Predictions of a model fitted to DFT for possibly hypothetical materials (not calculations)

- Cu4Ge (space group Pm), (20-1) surface: ML-r²SCAN E_surf 1.2 J m-2
- Se₄Tl₄V (112) (space group I4₁/acd, No. 142): ML-r²SCAN E_surf 0.2 J m-2
- CsZr₃ (100) (space group Pm-3m, No. 221): ML-r²SCAN E_surf 0.3 J m-2
- Al₂KO₆Sb (0001) (space group R3, No. 146): ML-r²SCAN E_surf 0.5 J m-2
- Pb2MgTeO6 (space group Fm-3m), (331) surface: ML-r²SCAN E_surf 1.0 J m-2
- C10H13NO (space group P1), (001) surface: ML-r²SCAN+rVV10 E_surf 0.1 J m-2
- CaIr₅ (10-11) (space group P6/mmm, No. 191): ML-r²SCAN E_surf 2.1 J m-2
- Al₂CuY (331) (space group Fm-3m, No. 225): ML-r²SCAN E_surf 1.0 J m-2
- Mg2Zn3Se5 (space group I-4m2), (100) surface: ML-r²SCAN+rVV10 E_surf 0.6 J m-2
- InO₈Rh₃ (211) (space group Fm-3m, No. 225): ML-r²SCAN E_surf 1.3 J m-2
- KMg₄P₃ (0001) (space group R-3m, No. 166): ML-r²SCAN+rVV10 E_surf 0.6 J m-2
- SrPoO3 (space group R-3), (0001) surface: ML-r²SCAN E_surf 0.4 J m-2
- Cu₁₆Fe₇PdS₃₂Sn₈ (001) (space group I-42m, No. 121): ML-r²SCAN E_surf 0.5 J m-2
- ClGd₃O₆Se (121) (space group Pnma, No. 62): ML-r²SCAN E_surf 0.7 J m-2
- zinc hydride (121) (space group Pbca, No. 61): ML-r²SCAN E_surf 0.3 J m-2
- CoRu (100) (space group P4/mmm, No. 123): ML-r²SCAN E_surf 2.7 J m-2